Within ML-r2SCAN+rVV10, CuZn(110) on top of monoclinic tungsten trioxide-type tungsten trioxide (010) (remark: this method failed a lab check) is found to have a work of separation (WoS) of 0.67 J m⁻².